Rough figures, taken from calculations and perturbed at random.

Entry for the Al_Si defect with 2 Ti and 3 Si in its coordination shell at site 5 in plane 1 of the Si/a-Ti₀.₅₀Si₀.₅₀ junction (wide sample 9): approximate HSE06 (VASP, unrelaxed) impurity segregation energy from the bulk = about -1.28 eV.
For substitutional Sb on Si site 1 (3 Ge and 1 Si neighbors) in layer 3 of the a-Ti₀.₅₀(Si,Ge)0.50/Si₀.₅Ge₀.₅ interface (sample 7), the impurity segregation energy from the bulk at the approximate r²SCAN (VASP, unrelaxed) level of theory is about -0.35 eV.
Our approximate HSE06 + SOC estimate of the impurity segregation energy from the bulk for the C-doped a-Ti₀.₅₀(Si,Ge)0.50 contact on Si₀.₅Ge₀.₅ (sample 17, dopant on Ge site 1 in the film, coordination 3 Ge + 1 Si) is 0.19 eV.
Approximate r²SCAN (VASP, relaxed) puts the impurity segregation energy from the bulk for C_Si at the a-Ti₀.₅₀Si₀.₅₀/Si contact (plane 3, site 4, 4 Si neighbours, sample 14) at about -0.18 eV.
Approximate HSE06 + SOC predicts the impurity segregation energy from the bulk for the P-on-Si substitution with 2 Ti, 2 Ge and 2 Si neighbours at the a-Ti₀.₃₃(Si,Ge)0.67-on-Si₀.₅Ge₀.₅ contact (layer 1, site 3, sample 4) to be about -0.54 eV.
For the impurity segregation energy from the bulk of In_Si at the a-Ti₀.₃₃Si₀.₆₇/Si contact (plane 2, site 1, 4 Si neighbours, sample 2), approximate r²SCAN (VASP, relaxed, k points: 4, spin orbit: False) yields about -0.37 eV.
In the case of substitutional As on Si site 13 (6 Ti and 2 Si neighbors) in the film of the amorphous Ti₀.₅₀Si₀.₅₀/Si contact (sample 6), the impurity segregation energy from the bulk from approximate HSE06 (VASP, unrelaxed, k points: 2) is -0.9 eV.
The approximate r²SCAN (VASP, unrelaxed, k points: 4, spin orbit: False) number for the impurity segregation energy from the bulk of Sb for Ge in the film (site 1, with 1 Ti and 4 Ge as neighbours) at a contact of amorphous Ti0.33(Si,Ge)0.67 on Si0.5Ge0.5, sample 2 is about -1.2 eV.
Modelling Al substituting for Si in plane 4 (site 6, 4 Si neighbors) at the a-Ti₀.₅₀Si₀.₅₀/Si interface, wide sample 6 with approximate r²SCAN (VASP, relaxed), one finds that the impurity segregation energy from the bulk is -0.9 eV.
We consider Sb for Si in the film (site 3, with 7 Ti and 2 Si as neighbours) at a contact of amorphous Ti0.50(Si,Ge)0.50 on Si0.5Ge0.5, sample 2, for which the approximate HSE06 + SOC impurity segregation energy from the bulk is -0.67 eV.
The entry for As for Si in the film (site 1, with 2 Ti and 4 Si as neighbours) at a contact of amorphous Ti0.50Si0.50 on Si, sample 6 records the approximate HSE06 + SOC impurity segregation energy from the bulk as -0.66 eV.
Here the impurity segregation energy from the bulk for substitutional Ga on Si site 2 (2 Ge and 2 Si neighbors) in layer 2 of the a-Ti₀.₅₀(Si,Ge)0.50/Si₀.₅Ge₀.₅ interface (sample 3) is given by approximate HSE06 (Ansatz, unrelaxed) as -0.5 eV.
Approximate r²SCAN (VASP, relaxed) | the S-on-Ge defect in atomic layer 2 (site 4, next to 2 Ge and 2 Si atoms) of the Si₀.₅Ge₀.₅/amorphous Ti₀.₅₀(Si,Ge)0.50 junction, wide sample 7 | impurity segregation energy from the bulk | about -1.3 eV
With exchange and correlation described by approximate HSE06 + SOC, the impurity segregation energy from the bulk for the As-for-Si substitution in layer 1 of a-Ti₀.₅₀Si₀.₅₀/Si interface sample 11 (site 3, NN: 6 Ti + 2 Si) is about -0.9 eV.
Question: For S_Ge at the a-Ti₀.₅₀(Si,Ge)0.50/Si₀.₅Ge₀.₅ interface (wide sample 3, plane 1, site 7, neighbors: 3 Ti, 2 Ge, 1 Si), what is the impurity segregation energy from the bulk in approximate r²SCAN (Ansatz, on VASP's structure)? Answer: -2.3 eV.
The approximate r²SCAN (Ansatz, on VASP's structure, k points: 4) prediction for the impurity segregation energy from the bulk of the Ga-for-Si substitution in layer 1 of a-Ti₀.₅₀Si₀.₅₀/Si interface sample 15 (site 3, NN: 2 Ti + 3 Si) is about -1.01 eV.
